formula & space group & theory & hole DOS effective mass [m₀] \\
\hline
tetragonal Ra$_{2}$Ca$_{2}$BiSbO & I4mm & ML-r²SCAN+rVV10 & 0.85 \\